ZnGa2Bi (P4/mmm, #123) by ML-r²SCAN → resistivity–mean free path product along the best axis 8 ×10⁻¹⁶ Ω m²